Rough figures, taken from calculations and perturbed at random

monoclinic HfO2, (V_O + V_Hf) complex by approximate DFT-HSE06 (remark: the host may rearrange around v_Hf–v_O(+1); the host may rearrange around v_Hf(-1)) -> binding energy of the complex (V_Hf^{-1} + V_O^{+2} -> (V_Hf-V_O)^{+1}, isolated defects minus complex) 2.16 eV